Output of a DFT surrogate (not calculations)

formula & space group & theory & Drude plasma energy ħΩ_p [eV] \\
\hline
Sn5Sb5C2 & Cmmm & ML-r2SCAN & 4.17 \\
Tc3Ni4Al2 & C2/m, #12 & ML-r2SCAN & 2.98 \\
YPdGa & Pmmm & ML-r2SCAN & 4.43 \\
Ba3In5SbAu9 & Cmcm, #63 & ML-r2SCAN & 3.26 \\
Pd4Au3Ge & I4/mmm, #139 & ML-r2SCAN & 5.04 \\
SrCa7La8Zn8Cu7Au & Pm, #6 & ML-r2SCAN & 2.07 \\
MgFeRuP2 & I-4m2, #119 & ML-r2SCAN & 2.88 \\
Co4AgIr3Se24 & Pm-3, #200 & ML-r2SCAN & 1.22 \\
La2In2Sn3 & Cmcm & ML-r2SCAN & 3.12 \\
Fe3Ni6Ga & Cmmm, #65 & ML-r2SCAN & 5.04 \\
La3Ca & Pnma, #62 & ML-r2SCAN & 1.65 \\
Sc2Si3Te5Au5 & P42/mnm, #136 & ML-r2SCAN & 2.05 \\
PtGa & Pm-3m, #221 & ML-r2SCAN & 7.96 \\
CuNiMnS4 & Imma & ML-r2SCAN & 1.87 \\
La12Ge5Sn & Immm, #71 & ML-r2SCAN & 1.45 \\
Ba2SrMg2 & P21/m, #11 & ML-r2SCAN & 1.98 \\
Pt2CoSn & Pmn21, #31 & ML-r2SCAN & 3.48 \\
Ba2Ga2Si & C2/m, #12 & ML-r2SCAN & 2.20 \\
Ta2Ti5SnB2 & P4/mbm, #127 & ML-r2SCAN & 2.59 \\
V2AlPt3 & Pmm2 & ML-r2SCAN & 3.08 \\
Ca3Ti3Zn7Sb3P2 & C2/m, #12 & ML-r2SCAN & 2.05 \\
La6Zn5Si & Cmmm, #65 & ML-r2SCAN & 2.67 \\
AsSb3Te6 & Cm, #8 & ML-r2SCAN+rVV10 & 0.96 \\
Ag3Pd2 & C2/m, #12 & ML-r2SCAN & 6.14 \\